Machine-learning estimates, not calculations

surrogate HSE06 hybrid DFT gives the (O_S–P_Mo) defect complex in 2H-molybdenum disulfide (P63/mmc, #194) a binding energy of the complex (energy cost of separating the pair) for neutral pair from neutral constituents of 0.16 eV.
ML-predicted HSE06 hybrid DFT gives the (Al_Ga–H_i) defect complex in gallium antimonide a binding energy of the complex (energy cost of separating the pair) for (Al_Ga-H_i)[+] from Al_Ga[0] + H_i[+] of 0.1 eV.
ML-predicted HSE06 hybrid DFT predicts that C on Al's site next to interstitial Ni in α-Al2O3 (R-3c) has a binding energy of the complex (energy cost of separating the pair) for (C_Al-Ni_i)[3+] from C_Al[+] + Ni_i[2+] of 0.76 eV.
surrogate HSE06 hybrid DFT gives the (P_N–Ti_Si) defect complex in beta-silicon nitride a binding energy of the complex (energy cost of separating the pair) for p-type limit, E_F = E_v of 1.44 eV.
estimated HSE06 hybrid DFT gives the (C_N–F_i) defect complex in gallium nitride a binding energy of the complex (energy cost of separating the pair) for (C_N-F_i)[0] from C_N[0] + F_i[0] of 1.78 eV.
ML-estimated HSE06 hybrid DFT gives the (Ni_Ga–Ni_i) defect complex in gallium phosphide a binding energy of the complex (energy cost of separating the pair) for (Ni_Ga-Ni_i)[0] from Ni_Ga[-] + Ni_i[+] of 0.74 eV.
surrogate HSE06 hybrid DFT predicts that the (N_O–Cu_i) defect complex in low quartz (silica) has a binding energy of the complex (energy cost of separating the pair) for (N_O-Cu_i)[0] from N_O[-] + Cu_i[+] of 2.01 eV.
surrogate HSE06 hybrid DFT predicts that the (B_Hf–O_i) defect complex in ferroelectric orthorhombic hafnium oxide has a binding energy of the complex (energy cost of separating the pair) for neutral pair from neutral constituents of 1.36 eV.
estimated HSE06 hybrid DFT gives Sc replacing In paired with a vanadium interstitial defect in indium phosphide a binding energy of the complex (energy cost of separating the pair) for p-type limit, E_F = E_v of 0.17 eV.
ML-HSE06 hybrid DFT predicts that W on Hf's site next to a vacancy of Zr in HfZrO4 (Pc) (an ordered alloy) has a binding energy of the complex (energy cost of separating the pair) for E_F = E_v + E_g/2 of 1.95 eV.
surrogate HSE06 hybrid DFT predicts that the (Ge_Zr–P_Zr) defect complex in monoclinic zirconia has a binding energy of the complex (energy cost of separating the pair) for (Ge_Zr-P_Zr)[5-] from Ge_Zr[2-] + P_Zr[3-] of -0.34 eV.
ML-HSE06 hybrid DFT gives the (K_Si–Si_C) defect complex in 4H-silicon carbide a binding energy of the complex (energy cost of separating the pair) for (K_Si-Si_C)[0] from K_Si[0] + Si_C[0] of 1.65 eV.
surrogate HSE06 hybrid DFT gives the (F_O–Mn_Ga) defect complex in IGZO (P2/m, #10) (an ordered alloy) a binding energy of the complex (energy cost of separating the pair) for p-type limit, E_F = E_v of -0.77 eV.
ML-predicted HSE06 hybrid DFT gives the (v_O–Fe_i) defect complex in zinc oxide a binding energy of the complex (energy cost of separating the pair) for neutral pair from neutral constituents of 0.55 eV.
ML-HSE06 hybrid DFT gives the (S_As–Ta_Ga) defect complex in gallium arsenide a binding energy of the complex (energy cost of separating the pair) for (S_As-Ta_Ga)[+] from S_As[+] + Ta_Ga[0] of 0.38 eV.
surrogate HSE06 hybrid DFT predicts that the (H_i–Li_i) defect complex in silicon has a binding energy of the complex (energy cost of separating the pair) for (H_i-Li_i)[0] from H_i[-] + Li_i[+] of 1.09 eV.
ML-estimated HSE06 hybrid DFT predicts that the (Al_Ge–Ni_Ge) defect complex in rutile germanium dioxide has a binding energy of the complex (energy cost of separating the pair) for (Al_Ge-Ni_Ge)[0] from Al_Ge[0] + Ni_Ge[0] of 0.59 eV.
estimated HSE06 hybrid DFT gives the (Y_B–Y_B) defect complex in boron nitride (F-43m, #216) a binding energy of the complex (energy cost of separating the pair) for neutral pair from neutral constituents of 0.1 eV.
ML-HSE06 hybrid DFT gives S on N's site next to Se on N's site in Si2N2O (Cmc21) a binding energy of the complex (energy cost of separating the pair) for neutral pair from neutral constituents of 1.89 eV.
ML-HSE06 hybrid DFT predicts that the (Hf_In–Te_O) defect complex in bixbyite indium oxide has a binding energy of the complex (energy cost of separating the pair) for (Hf_In-Te_O)[3+] from Hf_In[+] + Te_O[2+] of -0.59 eV.
ML-predicted HSE06 hybrid DFT predicts that the (Be_Al–Mn_i) defect complex in rhombohedral lanthanum aluminate has a binding energy of the complex (energy cost of separating the pair) for (Be_Al-Mn_i)[2+] from Be_Al[-] + Mn_i[3+] of 1.59 eV.
surrogate HSE06 hybrid DFT predicts that K on Ga's site next to interstitial K in beta-Ga2O3 (C2/m) has a binding energy of the complex (energy cost of separating the pair) for (K_Ga-K_i)[+] from K_Ga[0] + K_i[+] of 0.61 eV.
ML-HSE06 hybrid DFT gives B on As's site next to Cu on B's site in cubic BAs (F-43m) a binding energy of the complex (energy cost of separating the pair) for (B_As-Cu_B)[0] from B_As[0] + Cu_B[0] of 1.82 eV.
estimated HSE06 hybrid DFT predicts that substitutional As paired with substitutional vanadium in germanium has a binding energy of the complex (energy cost of separating the pair) for (As_Ge-vanadium_Ge)[0] from As_Ge[+] + vanadium_Ge[-] of 0.74 eV.